Output of a DFT surrogate for possibly hypothetical materials (not first-principles results):

Ag (111) [Fm-3m] on ZnAl₂Te₄ (100) [I-4]
functional: ML-r2SCAN+rVV10 with HSE06 band edges
remark: this method failed a lab check
electron barrier: 1.25 eV

Fm-3m TaC(100) on Fm-3m PbSe(100)
functional: ML-r2SCAN+rVV10 with HSE06 band edges
remark: this method failed a lab check
electron barrier: -0.52 eV

SrSn (010) [Cmcm] on BaTiSi₃O₉ (0001) [P-6c2]
functional: ML-r2SCAN+rVV10 with HSE06 band edges
remark: this method failed a lab check
electron barrier: 1.15 eV

MoB (001) [I4₁/amd] on Ba₂OTe (001) [P4/nmm]
functional: ML-r2SCAN+rVV10 with HSE06 band edges
remark: this method failed a lab check
electron barrier: 0.58 eV

Cmcm ZrSi2(021) on P42/mnm MgTa2O6(101)
functional: ML-r2SCAN+rVV10 with HSE06 band edges
remark: this method failed a lab check
electron barrier: 0.56 eV

Ir (111) [Fm-3m] on SrN₆ (011) [Fddd]
functional: ML-r2SCAN+rVV10 with HSE06 band edges
remark: this method failed a lab check
electron barrier: 2.63 eV

Bi (01-15) [R-3m] on SnS₂ (0001) [P-3m1]
functional: ML-r2SCAN+rVV10 with HSE06 band edges
remark: this method failed a lab check
electron barrier: 0.20 eV

Nb (100) [Im-3m] on NaInSe₂ (10-14) [R-3m]
functional: ML-r2SCAN+rVV10 with HSE06 band edges
remark: this method failed a lab check
electron barrier: -0.05 eV

NiS (02-21) [R3m] on CdSnAs₂ (110) [I-42d]
functional: ML-r2SCAN+rVV10 with HSE06 band edges
remark: this method failed a lab check
electron barrier: -0.21 eV

NbSb₂ (001) [C2/m] on TiPtGe (100) [F-43m]
functional: ML-r2SCAN+rVV10 with HSE06 band edges
remark: this method failed a lab check
electron barrier: 0.97 eV

Y₂C₃ (100) [I-43d] on CoP₂S₆ (100) [Fdd2]
functional: ML-r2SCAN+rVV10 with HSE06 band edges
remark: this method failed a lab check
electron barrier: 0.69 eV

Au (111) [Fm-3m] on Sb₂AsS₂ (20-1) [C2/m]
functional: ML-r2SCAN+rVV10 with HSE06 band edges
remark: this method failed a lab check
electron barrier: 0.46 eV

Fm-3m AcH2(111) on F-43m ZnSe(110)
functional: ML-r2SCAN+rVV10 with HSE06 band edges
remark: this method failed a lab check
electron barrier: 0.32 eV

WSi₂ (101) [I4/mmm] on TaBO₄ (110) [I4₁/amd]
functional: ML-r2SCAN+rVV10 with HSE06 band edges
remark: this method failed a lab check
electron barrier: 0.93 eV

PtSi (011) [Pnma] on GeTe (111) [Fm-3m]
functional: ML-r2SCAN+rVV10 with HSE06 band edges
remark: this method failed a lab check
electron barrier: 0.31 eV

Mo (110) [Im-3m] on Sr₄P₂O (001) [I4/mmm]
functional: ML-r2SCAN+rVV10 with HSE06 band edges
remark: this method failed a lab check
electron barrier: -0.01 eV

F-43m NiMnSb(111) on R-3m Bi2Se3(0001)
functional: ML-r2SCAN+rVV10 with HSE06 band edges
remark: this method failed a lab check
electron barrier: -0.69 eV

TiTe₂ (0001) [P-3m1] on AgGaS₂ (101) [I-42d]
functional: ML-r2SCAN+rVV10 with HSE06 band edges
remark: this method failed a lab check
electron barrier: 1.38 eV

CoSi₂ (111) [Fm-3m] on RbNdO₂ (0001) [R-3m]
functional: ML-r2SCAN+rVV10 with HSE06 band edges
remark: this method failed a lab check; 4f levels left out
electron barrier: 4.15 eV

Pt (111) [Fm-3m] on PbTe (100) [Fm-3m]
functional: ML-r2SCAN+rVV10 with HSE06 band edges
remark: this method failed a lab check
electron barrier: -0.14 eV

SrSn₂As₂ (0001) [R-3m] on AgI (110) [F-43m]
functional: ML-r2SCAN+rVV10 with HSE06 band edges
remark: this method failed a lab check
electron barrier: 0.79 eV

TiN (100) [Fm-3m] on SrPo (100) [Fm-3m]
functional: ML-r2SCAN+rVV10 with HSE06 band edges
remark: this method failed a lab check
electron barrier: 0.41 eV

As (0001) [R-3m] on ScAlN₂ (010) [Pmc2₁] [wurtzite (10-10)]
functional: ML-r2SCAN+rVV10 with HSE06 band edges
remark: this method failed a lab check
electron barrier: 2.21 eV

MgAg (100) [Pm-3m] on KNbO₃ (010) [Amm2]
functional: ML-r2SCAN+rVV10 with HSE06 band edges
remark: this method failed a lab check
electron barrier: -0.14 eV

Lu (0001) [P6₃/mmc] on LaAlO₃ (0001) [R-3c]
functional: ML-r2SCAN+rVV10 with HSE06 band edges
remark: this method failed a lab check
electron barrier: 0.84 eV

NbC (100) [Fm-3m] on Mg₃Sb₂ (10-11) [P-3m1]
functional: ML-r2SCAN+rVV10 with HSE06 band edges
remark: this method failed a lab check
electron barrier: 0.31 eV

P21/m MoTe2(001) on C2/c Rb2PaF7(11-1)
functional: ML-r2SCAN+rVV10 with HSE06 band edges
remark: this method failed a lab check
electron barrier: 1.53 eV

Pt₅Se₄ (001) [P2₁/c] on ZnS (111)A [F-43m]
functional: ML-r2SCAN+rVV10 with HSE06 band edges
remark: this method failed a lab check
electron barrier: 2.15 eV

Sb (0001) [R-3m] on Gd₂O₃ (110) [Ia-3], lattice match 2
functional: ML-r2SCAN+rVV10 with HSE06 band edges
remark: this method failed a lab check; 4f levels left out
electron barrier: 2.60 eV

TaRu (101) [P4/mmm] on CuInTe₂ (110) [I-42d]
functional: ML-r2SCAN+rVV10 with HSE06 band edges
remark: this method failed a lab check
electron barrier: 0.12 eV

Ti₂InN (0001) [P6₃/mmc] on CdSe (110) [F-43m], lattice match 2
functional: ML-r2SCAN+rVV10 with HSE06 band edges
remark: this method failed a lab check
electron barrier: -0.43 eV

P63/mmc Hf(0001) on P63/mmc MoS2(0001)
functional: ML-r2SCAN+rVV10 with HSE06 band edges
remark: this method failed a lab check
electron barrier: 0.67 eV